{"formula": "monoclinic S₃Pt₃Se₂B", "sg": "C2/m, No. 12", "case": "(201̄) surface", "xc": "ML-r²SCAN", "vacuum work function [eV]": 5.49}
{"formula": "Si/W-doped SnO₂ glass (16 cation % Si and 5 cation % W)", "xc": "ML-r2SCAN+rVV10", "remark": "a learned potential made the glass", "formation energy per atom [eV/atom]": -1.91}
{"formula": "Ti₃Sr–a-HfO₂ interface", "xc": "ML-r²SCAN", "remark": "a learned potential made the glass", "rigid work of separation [J m⁻²]": 2.87}
{"formula": "tetragonal La₂RhCu₈", "sg": "P4/mmm, No. 123", "case": "neutral point defect Va_Cu, Cu-rich", "xc": "ML-r²SCAN", "formation enthalpy [eV]": 0.37}
{"formula": "Hf3Zr2Ge3", "sg": "P63/mcm", "case": "(21-31) surface", "xc": "an ML model of the study of adsorption in HSE06 (starting from r2SCAN's structures)", "HSE06 adsorption energy of H₂O [eV]": -1.36}
{"formula": "rhombohedral La₂ZnSi₂Hg₂O₁₁", "sg": "R3, No. 146", "xc": "ML-r²SCAN", "ε_inf": 4.78}
{"formula": "trigonal Pt₈Pb", "sg": "P3̄1m, No. 162", "xc": "ML-r²SCAN", "incompressibility [GPa]": 224}
{"formula": "monoclinic Pd₅B₂ (100)/cubic ZnSe (110) stack", "xc": "ML-r2SCAN+rVV10 with HSE06 band edges", "remark": "this method failed a lab check", "barrier height Φ_Bn [eV]": 1.07}
{"formula": "monoclinic Hf₄Sc₂Zn₃C₃", "sg": "C2/c, No. 15", "xc": "ML-r²SCAN", "bare plasma frequency ω_pl [eV]": 2.57}
{"formula": "orthorhombic Ba₉Th₂Ge₃B₆", "sg": "Immm, No. 71", "xc": "ML-r²SCAN", "shear modulus [GPa]": 15.9}
{"formula": "monoclinic Ga₄TiO₈", "sg": "C2/m, No. 12", "case": "point defect Pd_Ti", "xc": "ML-DD-RSH-CAM", "remark": "further charges may be stable", "(+1/0) defect level above the top of the valence band [eV]": 1.74}
{"formula": "CaMgZr2N4", "sg": "R-3m", "xc": "ML-r²SCAN", "estimated energy gap [eV]": 1.25}